Machine-learned estimates follow: all values approximate what the named method would give, and none is a calculation or measurement. Some random noise has been added.

Checked the surrogate r²SCAN segregation energy per atom (most stable interface position minus a position inside the semiconductor) for an interface between SrGe and Si(110) containing a single tantalum interstitial (remark: an idealized interface) and got -1.4 eV.
For the trapping energy (energy released when the neutral cluster binds one more neutral interstitial) of one tungsten atom in an interstitial position held at the dopant-decorated vacancy Sn2V in diamond-cubic Ge, surrogate HSE06 yields 2.4 eV.
Surrogate HSE06 predicts the pair binding energy for neutral defects (positive if bound) for Nb at an interstitial site complexed with Li at an interstitial site in A-La2O3 to be 0.66 eV.
The binding energy E_b (neutral defects, positive = bound) obtained with surrogate HSE06 for a carbon dopant on a silicon site neighboring a copper dopant on a germanium site in zinc-blende SiGe (ordered mixed crystal) is 0.6 eV.
According to surrogate r²SCAN, the segregation energy for one aluminum atom in place of a host Si atom placed at the TaSn₂-on-SiGe(001) interface (remark: an idealized interface) equals -1.1 eV.
Density functional theory with surrogate r²SCAN puts the work of adhesion (energy per area to part the interface into relaxed surfaces, leaving the impurity where the energy is lower) for the Cd(0001)-on-Al-ended AlB₂(0001) interface carrying hydrogen at 11.0 atoms per nm² (remark: not checked against measurements) at about 0.26 J m-2.
Checked the surrogate r²SCAN segregation energy per dopant atom for the indium-on-Si substitution at the interface of Si(001) with an overlayer of Y₃Au₂ (remark: an idealized interface) and got -1.9 eV.
If surrogate HSE06 is used for P on O's site next to Re on Zr's site in monoclinic ZrO2 (P21/c), the resulting complex binding energy for neutral defects (energy released on pairing) is 2.23 eV.
For the total vacancy-dopant binding energy for the vacancy-centred Sn3V cluster in α-germanium (remark: all defects neutral), the surrogate HSE06 value is 2.1 eV.
